Estimates, from a fitted model

For each compound: ML-estimated band-gap energy [eV]; ML-estimated dielectric constant; ML-estimated melting point [K]
CaGeAlN3, 3.97 13 1807
CaSF, 2.86 9 1293
Zn0.95Hg0.05Se, 2.28 9 1635
orthorhombic BaTm1.32Gd0.68S4 [Pnma], 2.73 15 1934
Sr0.0005AlEu0.0095Gd0.98Tb0.01O3 [Pnma], 7.11 18 2279
LiBiAs0.16P1.84Se6, 1.33 23 862
KHSe, 3.71 6.2 572
Zr3Ni3Sb3.6Bi0.4, 0.18 42 1747
Ba3Ag1.95Li0.05Sn2S8, 2.25 14 1268
SbPBr8O, 2.23 5.7 332
AgBiF6Rb2, 3.60 12 930
Al2AgP2ClO12, 5.62 5.7 980
PrH3, 2.20 20 1357
LiLaSiSO3, 5.20 12 1589
Ba2Zn0.1Hg0.1B2S5.2, 3.23 10 1195
Ga3O3I, 2.91 9 1323
As4Mn, 0.31 25 1035
InBi2Se4Cl, 1.12 52 1013
Nd1.94La0.06Te3 [R-3m], 0.98 23 1823
Ag2HgSnS4, 1.38 12 1104
Na2La2S7, 2.60 12 1065
Bi0.8Sb1.2Se3, 0.91 90 914
H2CrO4, 2.55 5.8 474
HgAl1.4Ga0.6S4, 3.11 11 1301